Within ML-r2SCAN, Zn₄La₃Si₂ [#12] is found to have an incompressibility of 70 GPa.
Al₄GaRhY [#123] was studied in ML-r2SCAN, where its incompressibility equals 103 GPa.
Ru₂NbMg [#123] was studied in ML-r2SCAN, where its incompressibility equals 181 GPa.
Within ML-r2SCAN, Ir₄Si₃ [#139] is found to have an incompressibility of 266 GPa.
Within ML-r2SCAN, In₅RhMg₂ [#63] is found to have an incompressibility of 59 GPa.
InPt₂Sr₂ [#71] was studied in ML-r2SCAN, where its incompressibility equals 69 GPa.
Within ML-r2SCAN, RhMo₄CuV₄Nb₂ [#6] is found to have an incompressibility of 224 GPa.
Within ML-r2SCAN, Rh₄₈Mo₂₃Cu [#6] is found to have an incompressibility of 294 GPa.
Within ML-r2SCAN, Y10Si3Sb3 [P-62m] is found to have an incompressibility of 72 GPa.
Within ML-r2SCAN, In₅Au₄La [#12] is found to have an incompressibility of 78 GPa.
Within ML-r2SCAN, CoV₆Ge [#200] is found to have an incompressibility of 201 GPa.
Within ML-r2SCAN, Cr₃VAs₄ [#10] is found to have an incompressibility of 93 GPa.
Within ML-r2SCAN, Mg₈HfAs₉P₁₄ [#166] is found to have an incompressibility of 62 GPa.
Within ML-r2SCAN, GdPrH₆O₆ [#2] is found to have an incompressibility of 64 GPa.
Within ML-r2SCAN, W₁₄Pd₄Bi₂Ti₂Ba [#160] is found to have an incompressibility of 128 GPa.
Al₂Cd₆PCl [#2] was studied in ML-r2SCAN, where its incompressibility equals 41.1 GPa.